Q: What does ML-r2SCAN give for Sc7SnTe3Se (space group P3m1, #156)?
A: The intrinsic resistivity at 300 K is 102 μΩ cm.

Task: estimate the ML-r2SCAN result for Zn4Pd6O15 (space group P4bm).
Answer: intrinsic resistivity at 300 K 68 μΩ cm

Q: What does ML-r2SCAN give for Hf2MoAl3 (space group R-3m, #166)?
A: The intrinsic resistivity at 300 K is 33 μΩ cm.

Task: estimate the ML-r2SCAN result for U2Al (space group P6/mmm, #191).
Answer: intrinsic resistivity at 300 K 52 μΩ cm

Task: estimate the ML-r2SCAN result for Nb3V3ZnCoNi16 (space group P-3m1, #164).
Answer: intrinsic resistivity at 300 K 57 μΩ cm

Task: estimate the ML-r2SCAN result for PrBi2Al3 (space group P6/mmm, #191).
Answer: intrinsic resistivity at 300 K 27 μΩ cm

Q: What does ML-r2SCAN give for Pd4GaBi5 (space group C2/m, #12)?
A: The intrinsic resistivity at 300 K is 43 μΩ cm.

Task: estimate the ML-r2SCAN result for PdPtAl2 (space group P21).
Answer: intrinsic resistivity at 300 K 18 μΩ cm